Estimates, from a fitted model

For each compound: ML-estimated characteristic Debye temperature [K]; ML-estimated enthalpy of formation ΔH_f [eV/atom]; ML-estimated volume per atom [Å³]
SrAl<sub>4</sub>Si<sub>2</sub>Ir: 410, -0.58, 18.42
CdSnSb<sub>2</sub>: 200, -0.05, 33.9
YBPd<sub>2</sub> (P6<sub>2</sub>22): 290, -0.74, 15.57
Fe<sub>2</sub>NSbSr: 300, -0.55, 17.43
ErMnPb<sub>0.2</sub>Si<sub>0.8</sub>: 310, -0.58, 19.16
Ni₂HoSi₂C: 410, -0.62, 13.35
In3Te2S: 170, -0.46, 28.1
YRhSi<sub>3</sub>: 400, -0.80, 16.76
Si<sub>3</sub>V<sub>4</sub>Ir: 530, -0.61, 13.22
Sr<sub>2</sub>Cr<sub>3</sub>(AsS)<sub>2</sub>: 290, -1.09, 20.1
Ni<sub>0.04</sub>Pt<sub>0.96</sub>: 240, 0.04, 14.95
Ca0.43Ce0.57Rh3P: 300, -0.95, 15.70
V<sub>0.9</sub>Si<sub>1.1</sub>: 690, -0.47, 13.18
Cs2GaAs2: 140, -0.59, 36.1
FeSbZr: 330, -0.59, 18.64
TmP: 350, -1.74, 21.8